All results below come from a machine-learned surrogate that estimates what the named method would give; none is a calculation or measurement. Some random noise has been added.

The predicted relaxed film-substrate work of separation for Co (0001) deposited over H at an areal density of 9.7 nm^-2 on WSi2 (001) (remark: not checked against measurements), using estimated DFT-r2SCAN, is 2.8 J m⁻².
Modelling an extra Na atom between lattice sites at the plane of contact between amorphous Nb0.9Ti0.1O2.45 and SiGe (001) (remark: an idealized interface; a learned potential made the glass) with estimated DFT-r2SCAN, one finds that the segregation energy (minimum dopant energy over interface sites minus its energy within the semiconductor) is -3.5 eV.
The E_bind for neutral defects (energy released on pairing) obtained with estimated DFT-HSE06 for Zr on Si's site next to interstitial Nb in diamond cubic Si (Fd-3m) is about 1.4 eV.
Estimated DFT-HSE06 binding energy of the complex for neutral defects (positive if bound) for a pair made of a Ti-on-In substitution and a F-on-As substitution in CuAu-I ordered In0.5Ga0.5As (long-range-ordered alloy): 0.5 eV.
We report the estimated DFT-r2SCAN dopant segregation energy for interstitial W at the buried interface of Fe3Si-covered Si (111) (remark: an idealized interface) as -2.91 eV.
The E_bind for neutral pair from neutral constituents (positive means attraction) for a defect pair of Cu at the Mo position and interstitial B (Cu(Mo)–B(i)) in molybdenite (molybdenum(IV) sulfide) (P6_3/mmc, hexagonal), according to estimated DFT-HSE06, is 3.4 eV.
For the amorphous Ba0.8La0.2O1.1/Si (001) heterointerface hosting interstitial Ni (remark: an idealized interface; a learned potential made the glass), we find the estimated DFT-r2SCAN interfacial dopant segregation energy to be about -0.74 eV.
